crystal, space group, functional, remark, result
NaInS2 (10-14) [R-3m]/Sm2O2Se (01-11) [P-3m1] heterointerface, -, ML-r²SCAN+rVV10 with HSE06 band edges, 4f levels left out, barrier height for electrons going from Sm2O2Se to NaInS2 -1.05 eV
Zr5Ta10Ge9 (zirconium tantalum germanide), Pm-3m, ML-r²SCAN, -, compressional wave velocity 5.09 km/s